We used a machine-learned model to estimate what the named method would give for every value below; these are not calculations or measurements. Some random noise has been added.

ML-HSE | a Ti atom occupying an Y lattice site adjacent to a Ge atom occupying an Y lattice site in cubic yttrium oxide | E_b for neutral pair from neutral constituents (> 0 is attractive) | 0.5 eV
For tetragonal zirconia-structured ZrO₂(101) coated with Ag(001), with boron at 0.27 monolayer coverage at the boundary (remark: this method failed a lab check: a work of adhesion's change between two substrates), ML-r2SCAN+rVV10 gives the relaxed adhesion energy (work per area to split the interface, minimized over which surface keeps the impurity) as 0.7 J/m2.
Entry for gold at an interstitial site at the SiGe(110) face beneath a layer of Re (remark: an idealized interface): ML-r²SCAN best-site segregation energy = about -2.1 eV.
With ML-r²SCAN, the relaxed separation work (lower of the values for leaving the impurity on the film or on the substrate) for Ir(111) on Ru-terminated RuSi(111) with chlorine impurities at 9.1e14 cm⁻² trapped beneath the film (remark: not checked against measurements) is 0.45 J/m2.
ML-HSE association energy (energy released on pairing) for neutral pair from neutral constituents for Cl at an interstitial site paired with Zr at an interstitial site (Cl_i–Zr_i) in wurtzite aluminum nitride (P63mc): 4.5 eV.
The ML-HSE data give the Eb (positive = bound) for neutral defects for the V_O-Nb_i associate in zircon (ZrSiO4) as 3.0 eV.
What does ML-HSE give for the complex binding energy (> 0 is attractive) for neutral defects of a pair made of aluminum in an interstitial position and copper at the boron position in h-BN? 8.9 eV.
The total cluster binding energy for the vacancy-dopant cluster AsBeV in Ge (remark: all defects neutral), according to ML-HSE, is about 2.2 eV.
The short answer is that the ML-r²SCAN work of separation for RuAl(110) on W₂C(101) with oxygen at 0.57 monolayer coverage trapped beneath the film (remark: not checked against measurements) is about 1.6 J/m2.
The ML-HSE binding energy of the complex (> 0 is attractive) for neutral pair from neutral constituents for interstitial ruthenium adjacent to substitutional sulfur in α-germanium is about 1.66 eV.
For the IrSi/SiGe(110) heterointerface hosting a single sulfur interstitial (remark: an idealized interface), ML-r²SCAN gives the dopant segregation energy (positive if the dopant prefers the semiconductor interior to every interface site) as -2.8 eV.
As for a N–Si defect pair (N_As–Si_Ga) in cubic gallium arsenide, the binding energy (positive if they attract) (between neutral defects) with ML-HSE comes out at 0.5 eV.
ML-r²SCAN | the HfRh/Si(001) heterointerface hosting an extra boron atom between lattice sites (remark: an idealized interface) | energy of segregation (dopant at the optimal interface site minus dopant in the semiconductor) | -3.01 eV
Note that the ML-r²SCAN interface segregation energy (referenced to the dopant inside the semiconductor, negative if the best interface site attracts it) for interstitial zinc placed at the NbN (rock salt)-on-Si(001) interface (remark: an idealized interface) is -1.91 eV.
